Machine-learning estimates for real and hypothetical materials (not first-principles results)

ML-r2SCAN run on K2HVO4·6H2O (space group Cc) finished: electronic permittivity = 2.39
ML-r2SCAN run on Mg3ZnSe4 (space group P-43m) finished: electronic permittivity by r2SCAN = 4.66
ML-r2SCAN run on Zn(AsF6)F (space group Imma, #74) finished: electronic permittivity = 1.98
ML-r2SCAN run on Ca3Ga3SbRu2O14 (space group P321, #150) finished: electronic permittivity = 4.57